# A fitted model's guesses for real and hypothetical materials

ML-r²SCAN+U predicts that LiMgNb2W2O12 [Pbcm] (at 300 K) has an isotopically pure lattice thermal conductivity of 4 W/(m K).
ML-r2SCAN gives HfTh3Pa2P6O28 [R-3] a mean lattice thermal conductivity with one isotope of each element at 300 K by the Boltzmann equation in r2SCAN of 1.4 W/(m K).
ML-r2SCAN gives Li6MoN4 [P42/nmc] (at 300 K) an isotopically pure lattice thermal conductivity of 9 W/(m K).
ML-r2SCAN gives Sr3P6O6N8 [P2] (at 300 K) an isotopically pure lattice thermal conductivity of 2.8 W/(m K).
ML-r²SCAN+rVV10 gives K4ZnP2 [R-3m] (at 300 K) an isotopically pure lattice thermal conductivity of 1.7 W/(m K).
ML-r2SCAN gives NaRh(CO3)2 [R-3] (at 300 K) an isotopically pure lattice thermal conductivity of 9 W/(m K).
ML-r2SCAN gives CoAlO3 [P21/c] (temperature: 300) a mean lattice thermal conductivity with one isotope of each element at 300 K by the Boltzmann equation in r2SCAN of 30 W/(m K).
ML-r²SCAN+D4 gives Ca2MgI6 [P-31m] a mean lattice thermal conductivity with one isotope of each element at 300 K by the Boltzmann equation in r2SCAN of 1.0 W/(m K).
ML-r2SCAN gives PtIr2OsP4S4 [P1] (temperature: 300) a mean lattice thermal conductivity with one isotope of each element at 300 K by the Boltzmann equation in r2SCAN of 35 W/(m K).
ML-r2SCAN gives Cu2MgSiTe4 [I-42m] (temperature: 300) a mean lattice thermal conductivity with one isotope of each element at 300 K by the Boltzmann equation in r2SCAN of 6 W/(m K).
ML-r2SCAN gives Sr2GaSbO6 [R-3] (at 300 K) an isotopically pure lattice thermal conductivity of 2.7 W/(m K).
ML-r2SCAN gives PrYO3 [Pnma] (at 300 K) an isotopically pure lattice thermal conductivity of 2.0 W/(m K).
ML-r²SCAN+rVV10 gives TlTbTe2 [R-3m] (at 300 K) an isotopically pure lattice thermal conductivity of 1.3 W/(m K).
ML-r2SCAN predicts that Li3Ho4F15 [Pmma] (at 300 K) has an isotopically pure lattice thermal conductivity of 2.7 W/(m K).
ML-r²SCAN+rVV10 gives Be3Cd3Ga2Mo8Se22 [Cm] (temperature: 300) a mean lattice thermal conductivity with one isotope of each element at 300 K by the Boltzmann equation in r2SCAN of 6 W/(m K).
ML-r2SCAN gives NaBa3SbO6 [R-3c] (at 300 K) an isotopically pure lattice thermal conductivity of 4 W/(m K).
ML-r2SCAN gives Ba4As2S [Fd-3m] (temperature: 300) a mean lattice thermal conductivity with one isotope of each element at 300 K by the Boltzmann equation in r2SCAN of 2.0 W/(m K).
ML-r²SCAN+rVV10 predicts that BaSrPrNbO6 [P21] (at 300 K) has an isotopically pure lattice thermal conductivity of 1.5 W/(m K).
ML-r²SCAN+rVV10 predicts that CuAlP2S6 [R3] (at 300 K) has an isotopically pure lattice thermal conductivity of 5 W/(m K).
ML-r2SCAN gives Ga2FeTe4 [Ama2] (at 300 K) an isotopically pure lattice thermal conductivity of 3.1 W/(m K).
ML-r2SCAN gives Ag2MgSnS4 [I-42m] (at 300 K) an isotopically pure lattice thermal conductivity of 1.0 W/(m K).
ML-r²SCAN+rVV10 gives Fr2LiVS4 [Fddd] a mean lattice thermal conductivity with one isotope of each element at 300 K by the Boltzmann equation in r2SCAN of 0.6 W/(m K).
ML-r²SCAN+U gives NiSr2TiO4 [P31] (at 300 K) an isotopically pure lattice thermal conductivity of 2.9 W/(m K).
ML-r2SCAN predicts that K2NaScF6 [Fm-3m] (at 300 K) has an isotopically pure lattice thermal conductivity of 1.4 W/(m K).
ML-r²SCAN+rVV10 gives FrCeTe2 [R-3m] (at 300 K) an isotopically pure lattice thermal conductivity of 2.1 W/(m K).
ML-r²SCAN+U gives CrCl3 [P-1] (at 300 K) an isotopically pure lattice thermal conductivity of 6 W/(m K).
ML-r2SCAN gives Al2Sn(BO3)2F2 [I41/amd] (at 300 K) an isotopically pure lattice thermal conductivity of 4 W/(m K).
ML-r2SCAN predicts that Ce2N2Se [P-3m1] has a mean lattice thermal conductivity with one isotope of each element at 300 K by the Boltzmann equation in r2SCAN of 14 W/(m K).
ML-r²SCAN+rVV10 gives SrSc2TiS6 [P21/c] a mean lattice thermal conductivity with one isotope of each element at 300 K by the Boltzmann equation in r2SCAN of 1.7 W/(m K).
ML-r2SCAN predicts that Al4Cd3In2S12 [Aea2] (temperature: 300) has a mean lattice thermal conductivity with one isotope of each element at 300 K by the Boltzmann equation in r2SCAN of 2.6 W/(m K).
ML-r²SCAN+rVV10 gives LiAlTe2 [Pmn21] (at 300 K) an isotopically pure lattice thermal conductivity of 7 W/(m K).
ML-r2SCAN predicts that SrScInO4 [Fmm2] (at 300 K) has an isotopically pure lattice thermal conductivity of 4 W/(m K).